Estimated by a model fitted to DFT

Within ML-estimated r2SCAN+rVV10, Zr(0001) in contact with polar orthorhombic hafnia-type ZrO₂(100) (remark: this method failed a lab check: a work of adhesion's change between two substrates) is found to have a work of separation of 2.66 J/m².
the hexagonal V₂AlC(101̄0)/bcc Li(110) interface was studied in ML-estimated r2SCAN+rVV10, where its work of separation equals 1.63 J/m².
the tetragonal Mo₂B(101)/InSe(0001) [P6̄m2] interface was studied in ML-estimated r2SCAN+rVV10 (remark: this method failed a lab check: work of separation), where its work of separation equals 1.59 J/m².
Within ML-estimated r2SCAN+rVV10, P42/mnm RuO2(100) on P4/nmm ZrSiS(001) is found to have a work of separation of 1.14 J/m².
Within ML-estimated r2SCAN+rVV10, the rhombohedral BaGeF₆(101̄0)/cubic BaF₂(111) interface is found to have a work of separation of 0.36 J/m².
the monoclinic Ta₆S(100)/monoclinic Sr₂B₂O₅(101) interface was studied in ML-estimated r2SCAN+rVV10 (remark: this method failed a lab check: work of separation), where its work of separation equals 1.19 J/m².
the hexagonal YCu₅(101̄0)/bcc Mo(110) interface was studied in ML-estimated r2SCAN+rVV10, where its work of separation equals 3.39 J/m².
Within ML-estimated r2SCAN+rVV10, the CsCl-type HoHg(110)/cubic Y₂O₃(110) interface (remark: this method failed a lab check: work of separation) is found to have a work of separation of 2.06 J/m².
Within ML-estimated r2SCAN+rVV10, Cu(001) in contact with HfN(001) (remark: this method has passed no lab check, and failed one on pairs that react) is found to have a work of separation of 2.74 J/m².
the hexagonal HfB₂(101̄1)/cubic AuZn(110) interface was studied in ML-estimated r2SCAN+rVV10, where its work of separation equals 2.78 J/m².
Within ML-estimated r2SCAN+rVV10, Be(0001) on Al2O3(01−12) (corundum structure) (remark: this method failed a lab check: a work of adhesion's change between two substrates) is found to have a work of separation of 1.19 J/m².
the fcc Cu(111)/orthorhombic Gd₃GaO₆(110) interface was studied in ML-estimated r2SCAN+rVV10 (remark: this method failed a lab check: work of separation), where its work of separation equals 0.96 J/m².
Within ML-estimated r2SCAN+rVV10, Ca(001) on SrMoO4(001) (scheelite structure) (remark: this method failed a lab check: a work of adhesion's change between two substrates) is found to have a work of separation of 1.06 J/m².
Within ML-estimated r2SCAN+rVV10, the L12 NbRh₃(110)/α-NdB₃O₆(101̄) interface (remark: this method failed a lab check: work of separation) is found to have a work of separation of 1.34 J/m².
Within ML-estimated r2SCAN+rVV10, Fm-3m ErSb(100) on Fd-3m Si(100) (remark: this method failed a lab check: work of separation) is found to have a work of separation of 1.33 J/m².
Within ML-estimated r2SCAN+rVV10, the hexagonal TaS₂(0001)/cubic NaBr(100) interface (remark: this method failed a lab check: work of separation) is found to have a work of separation of 0.26 J/m².